Approximate values from a learned model for materials that may not exist (not simulated directly)

Task: estimate the ML-DFT-r2SCAN result for V3Rh on GaP(110).
Answer: interface energy 0.7 J/m²

Task: estimate the ML-r²SCAN+rVV10 result for Cs₄HI₂F (P2/m, No. 10).
Answer: hole mass 9 m_e